Estimates, from a fitted model

Columns: ML-estimated thermal conductivity κ [W m⁻¹ K⁻¹]; ML-estimated melting temperature T_m [K]; ML-estimated shear modulus [gigapascals]; ML-estimated highest phonon frequency ω_max [cm-1]; ML-estimated Debye temperature [K]
ZnBSe3 is 2.33 999 21.3 750 237
Pd1 Sn1 Ti1 is 7.9 1569 51 223 338
O11 Si4 Sr3 is 2.48 1789 46.8 1088 506
Ge1 Se3 Te1 is 0.84 723 14.1 296 185
Au1 P2 is 2.69 1115 41.3 485 284
Ga1 Pd1 Y1 is 14.5 1503 31.6 206 248
Bi2 Br3 Cs3 F6 (#164) is 0.396 845 10.3 383 152
Zn0.71Be0.29Se is 5.2 1599 33.8 493 306
Cl5.88F0.12MoTl2 is 0.75 712 9.2 394 146
Cd0.5Sn0.5Te is 0.73 964 17.2 132 167
Si3PtAs4 is 6.5 1226 51 433 351
BaFe2As1.78P0.22 is 2.42 1567 42.1 309 308
Li3GaP1.5As0.5 is 4.07 1332 41.5 431 467
Be0.53Mn0.47Te is 5.1 1355 22.0 420 225
In0.94Ga0.06Cu0.68Ag0.3Te2 is 1.61 1006 18.1 191 184
Bi5 O12 Yb3 is 2.02 1608 39.4 649 282
La1 Pd1 Sb1 is 1.75 1637 32.7 177 225
Co1 O2 Pr2 Te2 (#137) is 2.08 1690 33.1 468 243
As1 Be1 K1 (#129) is 9.8 1357 27.9 608 351
Ba8 Ce1 S22 Si6 is 0.84 1522 18.3 620 249
CuCr1.1Sn0.9Se4 is 1.06 1091 26.9 269 228
Bi1 F1 Pb1 Se3 Sr1 (#129) is 0.70 1164 22.5 228 185
Li2 Mn12 P7 (#174) is 4.30 1377 68 461 438
Cd0.03Zn0.97Te is 7.5 1466 22.9 187 223